# Approximate values from a learned model for possibly hypothetical materials (not calculations)

formula, symmetry, theory, ε2^inter(1.5 eV)
Er2MgGa2Ni2Ag, "P-42_1m, No. 113", ML-r2SCAN, 18
Y2Mg4ZnCu3, Imm2, ML-r2SCAN, 15
HfPb2Bi3, "Cmcm, No. 63", ML-r2SCAN+rVV10, 37
Y3Pd3In, "Cmcm, No. 63", ML-r2SCAN, 20